Approximate values from a learned model (not calculations)

Ti$_{3}$CeO$_{8}$ [P1]
functional: ML-DFT (r2SCAN)
vibrational free energy at 50 K: 68 meV per atom

Sr5Yb2Si10SnN20 [C2/m]
functional: ML-DFT (r2SCAN)
vibrational free energy at 50 K: 88 meV per atom

Y2Sc3Ag3Ru2O14 [Pmn21]
functional: ML-r2SCAN+U
vibrational free energy at 50 K: 59 meV per atom

Li$_{5}$BS$_{4}$ [Pmmn]
functional: ML-r2SCAN+rVV10
vibrational free energy at 50 K: 59 meV per atom